Surrogate-model predictions for possibly hypothetical materials (not first-principles results).

| compound | space group | case | functional | remark | result |
|---|---|---|---|---|---|
| La2BiTe4 | I222, No. 23 | - | ML-r2SCAN+rVV10 | - | estimated E_g 0.00 eV |
| interface between crystalline NbTaN2 and HfSiO4 | - | - | ML-r2SCAN meta-GGA | a learned potential made the glass; this method failed a lab check | effective workfunction Φ_eff 4.91 eV |
| α-Cr | - | Sc in dilute solid solution | ML-r2SCAN meta-GGA | - | solution energy E_sol (elemental solute reference) 1.50 eV |
| TiTa2Co3 | Cmmm, No. 65 | - | ML-r2SCAN meta-GGA | - | ω_p 3.57 eV |
| Ta2MoC2 | Immm, No. 71 | - | ML-r2SCAN meta-GGA | - | average linear thermal expansion coefficient at 300 K 4.9 ppm/K |
| interface of GaAs1−xPx (x = 0.0625) with In0.375Al0.4375Ga0.1875P grown on GaAs(001) | - | - | ML-HSE06 + spin-orbit coupling | this method failed a lab check | ΔE_v (GaAs0.9375P0.0625 relative to In0.375Al0.4375Ga0.1875P) 0.68 eV |
| Nd8ZnIn8Ni7O32 | P2/m, No. 10 | - | ML-r2SCAN+U | - | bulk modulus B 166 GPa |
| Sc6Po2S | P21/c, No. 14 | - | ML-r2SCAN meta-GGA | - | ρ(300 K) 205 μΩ·cm |
| a-La0.89Ti0.11O1.333N0.148 | - | - | ML-r2SCAN meta-GGA | a learned potential made the glass | static relative permittivity 26.8 |
| Ti3Cu2ZnAl6 | P4/mmm, No. 123 | - | ML-r2SCAN meta-GGA | - | E_f -0.41 eV per atom |
| KAlP2S7 | C2, No. 5 | - | ML-r2SCAN+rVV10 | - | average electron effective mass 1.29 m₀ |
| MgIrAuGa | Pmmm, No. 47 | - | ML-r2SCAN meta-GGA | - | G 53 GPa |
| C5H5AuClNO | P-1, No. 2 | - | an ML model of a calculation of effective masses (r2SCAN on HSE06's structure, without spin-orbit coupling) | - | ⟨m_h*⟩ 3.6 m₀ |
| cubic NbRuSb(110) on cubic OsSi(110) | - | - | ML-r2SCAN+rVV10 | this method failed a lab check | work of separation 3.78 J/m^2 |
| B4Se3Te3 | R-3m | - | ML-optB86b-vdW | - | estimated E_g 0.66 eV |
| C4H14Cl2N2O | C2/c, No. 15 | - | ML-r2SCAN meta-GGA | - | ε_inf 2.44 |
| Ag2AlGaSe4 | I-4 | Se vacancy, in the growth that favours it most | ML-r2SCAN with HSE06 band edges | further charges may be stable | ΔH_f (E_F = E_VBM + E_g/2) 2.01 eV |
| C6H4Cl3KN2Te3 | P21/m | - | ML-r2SCAN+rVV10 | - | average electron effective mass 1.04 m₀ |
| Rh2Ge | Pnma, No. 62 | (013)-oriented surface | ML-r2SCAN meta-GGA | - | work function 4.81 eV |
| ScGdO3 | C2/m, No. 12 | - | ML-r2SCAN meta-GGA | - | bulk modulus B 155 GPa |
| CoGeTeO6 | P42nm | - | ML-r2SCAN+U | - | G 106 GPa |
| Y2Au on InP(110) | - | - | ML-r2SCAN with HSE06 band edges | this method failed a lab check | n-SBH 0.15 eV |
| α-Al(111) on cubic BaSnO3(100) | - | - | ML-r2SCAN+rVV10 | this method failed a lab check | work of separation 2.13 J/m^2 |
| Y4BiSe4 | I4/m, No. 87 | (130)-oriented surface | ML-RPBE | - | RPBE adsorption energy of O -1.05 eV |
| amorphous 36.1Ta2O5–34SiO2–29.9BaO (mol%) | - | - | ML-r2SCAN+rVV10 | a learned potential made the glass | ρ 6.04 g/cm³ |
| glassy Zr₀.₆₈Al₀.₃₂OxNy (N/(N+O) = 0.4) | - | - | ML-r2SCAN+rVV10 | a learned potential made the glass | Young modulus 153 GPa |
| BaMg2Cu2Ge2 | R-3m, No. 166 | - | ML-r2SCAN meta-GGA | - | E_f -0.35 eV per atom |
| Rb3LiCu2Sn3Sb3 | P21, No. 4 | (10-1)-oriented surface | ML-r2SCAN meta-GGA | - | specific surface energy 0.29 J/m^2 |
| Sr2Ti3O8 | P63mc, No. 186 | - | ML-r2SCANh | - | ε_inf 4.19 |
| Sr2RuO4 | I41/acd, No. 142 | (001)-oriented surface | ML-r2SCAN meta-GGA | - | E_ad of H using r²SCAN -0.22 eV |
| Rb2PdSe2 | Immm, No. 71 | - | ML-HSE06 hybrid DFT | - | ε_inf 5.32 |
| SrAgAs | P63/mmc, No. 194 | (10-12)-oriented surface, from the bulk band edges | ML-r2SCAN meta-GGA | - | ionization energy 3.09 eV |